| compound | method | valence band offset (film relative to the substrate) [eV] |
|---|---|---|
| CaSb2O6(10-11) [P-31m] on top of SrMg2Bi2(0001) [P-3m1] | ML-r2SCAN+rVV10 with HSE06 band edges | -4.54 |
| MgSe(100) [Fm-3m] on top of Ag2ZnSiS4(010) [Pc] | ML-r2SCAN+rVV10 with HSE06 band edges | 0.42 |
| CaTiO3(100) [Pnma] on top of SrTiO3(100) [Pm-3m] | ML-r2SCAN+rVV10 with HSE06 band edges | -0.45 |
| R3m MoS2(0001) on I4/mmm SnF4(001), fit 2 | ML-r2SCAN+rVV10 with HSE06 band edges | 5.42 |